Surrogate-model predictions

Task: estimate the ML-r²SCAN+rVV10 result for cubic hafnium nitride (100) on rhombohedral bismuth(0001).
Answer: work of separation (WoS) 0.97 J/m2

Task: estimate the ML-r²SCAN+rVV10 result for aluminum(001) deposited on baryte-structured barium sulfate (100) (remark: this method failed a lab check: a work of adhesion's change between two substrates).
Answer: interfacial cleavage energy 0.52 J/m2

Q: What does ML-r²SCAN+rVV10 give for cubic ruthenium aluminide (111) on monoclinic tantalum ditelluride (20-1)?
A: The work of separation (WoS) is 1.92 J/m2.

Task: estimate the ML-r²SCAN+rVV10 result for cubic praseodymium hexaboride (111) on trigonal discandium carbide (0001).
Answer: work of separation (WoS) 2.85 J/m2